| compound | method | remark | dens. [g/cm3] |
|---|---|---|---|
| amorphous Si86Al14 oxynitride with 50% N | ML-r2SCAN+rVV10 | a learned potential made the glass | 2.80 |
| a-(Ta2O5)0.37(HfO2)0.452(GeO2)0.178 | ML-r2SCAN+rVV10 | a learned potential made the glass | 7.66 |
| a-Ga0.5Ba0.32B0.18O0.893N0.298 | ML-r2SCAN+rVV10 | a learned potential made the glass | 4.91 |
| a-Zn44Ga11Sb8S37 | ML-r2SCAN+rVV10 | a learned potential made the glass | 4.55 |